{"compound": "Sr6Zn6CuSi5Mo3", "space_group": "#178", "method": "ML-r2SCAN+rVV10", "formation energy from the elements [eV per atom]": -0.28}